Estimates for ideal, clean interfaces

{"formula": "trigonal SiO2(10-10)/rhombohedral Sr3P2O8(0001) stack", "xc": "ML-r2SCAN+rVV10", "work of separation [J/m²]": 1.8}
{"formula": "CrB-type TaB(010)/pyrochlore Bi2Ru2O7(100) stack", "xc": "ML-r2SCAN+rVV10", "work of separation [J/m²]": 4.8}
{"formula": "I41md NbAs(101) on Fd-3m C(110)", "xc": "ML-r2SCAN+rVV10", "remark": "this method failed a lab check: work of separation", "work of separation [J/m²]": 4.1}
{"formula": "L21 Co2FeAl(110)/TiSi2(001) (Fddd) stack", "xc": "ML-r2SCAN+rVV10", "work of separation [J/m²]": 3.9}
{"formula": "P4/mmm TaRu(110) on P63/mmc C(0001)", "xc": "ML-r2SCAN+rVV10", "work of separation [J/m²]": 1}
{"formula": "Al3Sc(111)/AlPO4(10−12) (berlinite type) stack", "xc": "ML-r2SCAN+rVV10", "remark": "this method failed a lab check: a work of adhesion's change between two substrates", "work of separation [J/m²]": 0.8}
{"formula": "rhombohedral ZnPtF6(01-12)/monoclinic Bi2O3(010) stack", "xc": "ML-r2SCAN+rVV10", "work of separation [J/m²]": 0.4}
{"formula": "I4/mmm Ca4Sb2O(001) on Fm-3m RbBr(100)", "xc": "ML-r2SCAN+rVV10", "work of separation [J/m²]": 0.6}
{"formula": "P63/mmc Tm(10-10) on Fm-3m DyH2(110)", "xc": "ML-r2SCAN+rVV10", "work of separation [J/m²]": 1.8}
{"formula": "hexagonal Pt2B(10-10)/cubic HfC(100) stack", "xc": "ML-r2SCAN+rVV10", "work of separation [J/m²]": 3.3}
{"formula": "orthorhombic Ta5B6(010)/triclinic Nb2Se9(010) stack", "xc": "ML-r2SCAN+rVV10", "remark": "this method failed a lab check: work of separation", "work of separation [J/m²]": 2}
{"formula": "fcc Rh(100)/tetragonal AgAuF4(110) stack", "xc": "ML-r2SCAN+rVV10", "remark": "this method failed a lab check: work of separation", "work of separation [J/m²]": 1.4}